Estimated by a model fitted to DFT

Pm-3m VTc(110) on Fd-3m YPt2(110); estimated r²SCAN+rVV10; work of separation: 4.29 J/m²